According to ML-r²SCAN+rVV10 with HSE06 band edges, the interface between Pd(111) and wolframite-type MgWO4(010) has an n-type Schottky barrier height of 1.37 eV. At the ML-r²SCAN+rVV10 with HSE06 band edges level, the interface between Pt(001) and C(001) (diamond type) shows an n-type Schottky barrier height of 4.50 eV. According to ML-r²SCAN+rVV10 with HSE06 band edges, Sr(111) on MgO(110) (rock salt structure) has an n-type Schottky barrier height of 2.16 eV. According to ML-r²SCAN+rVV10 with HSE06 band edges, the interface between Al3Sc(111) and ZrO2(110) (polar orthorhombic hafnia type) has an n-type Schottky barrier height of 1.42 eV. At the ML-r²SCAN+rVV10 with HSE06 band edges level, Cr(110) on LaOCl(001) (matlockite structure) shows an n-type Schottky barrier height of 1.39 eV. According to ML-r²SCAN+rVV10 with HSE06 band edges, the interface between Cd(0001) and thortveitite-type Y2Si2O7(111) has an n-type Schottky barrier height of 2.40 eV. At the ML-r²SCAN+rVV10 with HSE06 band edges level, the interface between Nb(110) and zircon-type ZrSiO4(100) shows an n-type Schottky barrier height of 1.73 eV. According to ML-r²SCAN+rVV10 with HSE06 band edges, the interface between Zn(0001) and X1 oxyorthosilicate-type La2SiO5(−101) has an n-type Schottky barrier height of 2.67 eV.